Machine-learning estimates, not calculations

ML-r2SCAN+rVV10 gives NbTe$_4$ (111) (P4/mcc) deposited on Ir$_3$Si (101) (I4/mcm) an ideal work of separation of 2.23 J m-2.

ML-r2SCAN+rVV10 predicts that FeP$_2$ (001) (Pnnm) deposited on CaPtF$_6$ (01$\bar{1}$2) (R$\bar{3}$) has an ideal work of separation of 1.15 J m-2.